Crystal, Symmetry, Theory, Cohesive energy with spin-orbit coupling [eV/atom]
hexagonal Ni2TaAs, P6_3/mmc, ML-DFT (r2SCAN), 5.3
orthorhombic CaRu2Bi3, Cmcm, ML-DFT (r2SCAN), 3.4